Estimates, from a fitted model

The ML-estimated Young's modulus of intermetallic Eu3Bi2 is 46.4 GPa.

Keep in mind that the ML-estimated polycrystalline Young's modulus of BPd is 190 GPa.

Recall: the ML-estimated Young's modulus of Sr0.92Ni4Bi5.34Sn6.66 is 87 gigapascals.